Surrogate-model predictions

## HfO2 in Pca21, P on O's site next to a vacancy of O
ML-estimated DFT-HSE06 results
remark: shallow levels aren't counted
(+1/+3) charge transition level above the VBM: 2.28 eV